Neural-network predictions for known or invented materials.

Calculations on SnPoO3 [Cc] with ML-r2SCAN yield a predicted band gap E$_g$ of 1.51 eV.
Calculations on lithium tantalum manganese oxide (Li$_3$TaMnO$_2$) [P$\bar{3}$m1] with ML-r2SCAN yield a predicted band gap E$_g$ of 0.00 eV.
With ML-r2SCAN+rVV10, we obtain for F2 H4 O2 Sc6 [P2$_1$/c] a predicted band gap E$_g$ of 0.00 eV.
With ML-r2SCAN, we obtain for the La-Cu-Pt compound La$_8$Cu$_2$Pt$_3$ [C2/m] a predicted band gap E$_g$ of 0.00 eV.
With ML-r2SCAN, we obtain for calcium lead tin sulfide (Ca$_8$PbSn$_3$S$_{16}$) [P1] a predicted band gap E$_g$ of 1.41 eV.
Calculations on hafnium titanium zinc carbide (HfTiZnC) [R3m] with ML-r2SCAN yield a predicted band gap E$_g$ of 0.00 eV.
With ML-r2SCAN, we obtain for magnesium gallium oxide (Mg$_2$Ga$_2$O$_3$) [P2$_1$/m] a predicted band gap E$_g$ of 0.00 eV.
With ML-r2SCAN+U, we obtain for GaV3O9 [Cc] a predicted band gap E$_g$ of 2.86 eV.
With ML-r2SCAN+rVV10, we obtain for N1 Te5 Zr4 [C2/m] a predicted band gap E$_g$ of 0.00 eV.
With ML-r2SCAN, we obtain for yttrium praseodymium ruthenium oxide (Y$_2$PrRuO$_8$) [Cmmm] (remark: 4f levels left out) a predicted band gap E$_g$ of 0.14 eV.
With ML-r2SCAN, we obtain for the Ca-Pd-Ag compound Ca$_2$Pd$_2$Ag [Immm] a predicted band gap E$_g$ of 0.00 eV.
Calculations on YCl3 [R32] with ML-r2SCAN yield a predicted band gap E$_g$ of 5.29 eV.
With ML-r2SCAN+rVV10, we obtain for zinc aluminum tin arsenide (ZnAl$_2$SnAs$_4$) [I$\bar{4}$] a predicted band gap E$_g$ of 1.21 eV.
Calculations on the Ta-Mo compound Ta$_5$Mo$_4$ [I4/mmm] with ML-r2SCAN yield a predicted band gap E$_g$ of 0.00 eV.
With ML-r2SCAN, we obtain for Br3 F6 Li2 [C2/c] a predicted band gap E$_g$ of 0.00 eV.
With ML-r2SCAN, we obtain for ordered Ta$_{0.8}$Nb$_{0.2}$Ir [P4/mmm] a predicted band gap E$_g$ of 0.00 eV.